Estimates for ideal, clean interfaces

At the ML-r2SCAN+rVV10 level, P63/mmc Ta2GaC (0001) on top of P-62m Pd2Si (11-21) shows a work of separation per unit area of 4.3 J/m².